Surrogate-model predictions

[ML-predicted r2SCAN+rVV10] Fd-3m ZnGa2O4(100) on Fm-3m RbH(100): work of separation = 1.41 J/m2
[ML-predicted r2SCAN+rVV10] P63/mmc Mg(0001) on R-3m B13C2(0001): work of separation = 2.53 J/m2
[ML-predicted r2SCAN+rVV10] orthorhombic ScAlN2 (110) [wurtzite (10-10)] on an orthorhombic BaBr2 (100) substrate: work of separation = 0.73 J/m2
[ML-predicted r2SCAN+rVV10] hexagonal Nb2AlC (0001) on a monoclinic Nb6C5 (11-1) substrate: work of separation = 4.19 J/m2
[ML-predicted r2SCAN+rVV10] hexagonal ZrNi3 (10-10) on an orthorhombic ScGe (111) substrate: work of separation = 3.27 J/m2
[ML-predicted r2SCAN+rVV10] cubic Ni3Ge (111) on a Heusler Co2FeSi (111) substrate: work of separation = 4.15 J/m2
[ML-predicted r2SCAN+rVV10] Pm-3m Cu3Au(111) on Cmce Ba5Sb4(201) (remark: this method failed a lab check: work of separation): work of separation = 1.5 J/m2
[ML-predicted r2SCAN+rVV10] hexagonal NbB2 (10-11) on an orthorhombic ThSe2 (101) substrate (remark: this method failed a lab check: work of separation): work of separation = 0.94 J/m2
[ML-predicted r2SCAN+rVV10] fcc Ni (110) on a L21 Co2FeAl (111) substrate: work of separation = 5.03 J/m2
[ML-predicted r2SCAN+rVV10] Ga(010) on OsO2(110) (rutile structure) (remark: this method has passed no lab check, and failed one on pairs that react): work of separation = 2.39 J/m2
[ML-predicted r2SCAN+rVV10] P63/mmc Cr2AlC(10-10) on P63/mmc Ta4AlC3(0001): work of separation = 2.99 J/m2
[ML-predicted r2SCAN+rVV10] hexagonal Ru (0001) on a hexagonal Ti (10-11) substrate: work of separation = 5.49 J/m2
[ML-predicted r2SCAN+rVV10] scheelite-type LiYF4 (101) with an Os (0001) overlayer (remark: this method failed a lab check: a work of adhesion's change between two substrates): work of separation = 0.64 J/m2
[ML-predicted r2SCAN+rVV10] hexagonal Co (0001) on a tetragonal SrCu2O2 (101) substrate (remark: this method failed a lab check: work of separation): work of separation = 0.98 J/m2
[ML-predicted r2SCAN+rVV10] cubic NiMnSb (110) on an orthorhombic YCuS2 (100) substrate (remark: this method failed a lab check: work of separation): work of separation = 0.81 J/m2
[ML-predicted r2SCAN+rVV10] rhombohedral Ni3C (01-12) on a hexagonal MgTe (10-10) substrate (remark: this method failed a lab check: work of separation): work of separation = 1.81 J/m2